Estimates for ideal, clean interfaces

| compound | method | work of separation [J/m²] |
|---|---|---|
| Mo5Ge3(110)/Rh2P(110) stack | estimated r2SCAN+rVV10 | 3.22 |
| TaN(10-11) (P-6m2)/Ti2GaC(0001) stack | estimated r2SCAN+rVV10 | 4.37 |